Predictions of a model fitted to DFT for possibly hypothetical materials:

Rb2Tl3PuO6 in C2/m by ML-r2SCAN meta-GGA -> effective mass of holes 1.24 m0